A fitted model's guesses for real and hypothetical materials (not first-principles results).

Crystal  Method  Remark  E_c − E_F at the interface [eV]
ZrNi on AlAs(001)  ML-r²SCAN with HSE06 band edges  this method failed a lab check  0.71
Si (100)/TaB interface  ML-r²SCAN with HSE06 band edges  this method failed a lab check  0.48
AlGaN2 (0001)/YH2 interface  ML-r²SCAN with HSE06 band edges  this method failed a lab check  0.80
6H-SiC (0001)/RhPb2 interface  ML-r²SCAN with HSE06 band edges  this method failed a lab check  1.15
SiGe (100)/YIn interface  ML-r²SCAN with HSE06 band edges  this method failed a lab check  0.33
N-terminated diamond (100)/MgB2 interface  ML-r²SCAN with HSE06 band edges  this method failed a lab check  3.44
Ag3Sb on Si(110), with segregated Ga  ML-r²SCAN with HSE06 band edges  this method failed a lab check  0.70
ZnO (000-1)/V3Rh interface  ML-r²SCAN with HSE06 band edges  this method failed a lab check  0.20
BeTe (001)/MoNi3 interface  ML-r²SCAN with HSE06 band edges  this method failed a lab check  2.19
6H-SiC (0001)/Mo3Ge interface  ML-r²SCAN with HSE06 band edges  this method failed a lab check  0.88
InGaP2 (001)/Ti5Te4 interface  ML-r²SCAN with HSE06 band edges  this method failed a lab check  0.81
InAlP2 (001)/V2AlC interface  ML-r²SCAN with HSE06 band edges  this method failed a lab check  0.96
4H-SiC (0001)/TaAl3 interface  ML-r²SCAN with HSE06 band edges  this method failed a lab check  1.47
TiNi on BAs(001)  ML-r²SCAN with HSE06 band edges  this method failed a lab check  1.07
CdS (0001)/MoIr interface  ML-r²SCAN with HSE06 band edges  this method failed a lab check  0.00
F-terminated diamond (100)/Yb3Si5 interface  ML-r²SCAN with HSE06 band edges  this method failed a lab check  0.74
Sc5Sn3 on Ge(110)  ML-r²SCAN with HSE06 band edges  this method failed a lab check  0.48
Si (111)/Mg5Ga2 interface, with segregated Li  ML-r²SCAN with HSE06 band edges  this method failed a lab check  0.45
Ga2AsSb (001)/Hf5Si3 interface  ML-r²SCAN with HSE06 band edges  this method failed a lab check  0.13
Mo2N on AlN(0001)  ML-r²SCAN with HSE06 band edges  this method failed a lab check  2.99
Ga2AsP (110)/BaGe interface  ML-r²SCAN with HSE06 band edges  this method failed a lab check  1.03
Ge (111)/Pt3In interface  ML-r²SCAN with HSE06 band edges  this method failed a lab check  0.73
InAlP2 (001)/Ca5Sb3 interface  ML-r²SCAN with HSE06 band edges  this method failed a lab check  0.86
ZnO (10-10)/YIn interface  ML-r²SCAN with HSE06 band edges  this method failed a lab check  -0.31